A fitted model's guesses (not simulated directly)

With ML-DFT-r2SCAN, we obtain for AgC4AsH3I in P-1 a r2SCAN gap without the coupling of 1.66 eV. With ML-DFT-r2SCAN, we obtain for TlMoO4F in Pnnn a r2SCAN gap without the coupling of 2.88 eV. Calculations on MgUO2(TeO3)2 in Pmc21 with ML-DFT-r2SCAN yield a r2SCAN gap without the coupling of 2.08 eV. With ML-DFT-r2SCAN, we obtain for Rb2ZnP2O6 in C2/m a r2SCAN gap without the coupling of 4.87 eV. With ML-DFT-r2SCAN, we obtain for Hf2GeO6 in Pnnm a r2SCAN gap without the coupling of 4.31 eV. With ML-DFT-r2SCAN, we obtain for SrAl2SiO6 in C2/c a r2SCAN gap without the coupling of 4.73 eV. Calculations on KHgCl2 in Pbam with ML-DFT-r2SCAN yield a r2SCAN gap without the coupling of 2.67 eV. With ML-DFT-r2SCAN, we obtain for B3H5BrN2O in P21/c a r2SCAN gap without the coupling of 4.67 eV.